# Learned estimates of DFT results for materials that may not exist (not simulated directly)

Crystal, Symmetry, Functional, Mean electron effective mass [electron masses]
Sr3CaGa2Sn3As8, P1, ML-r2SCAN+rVV10, 0.38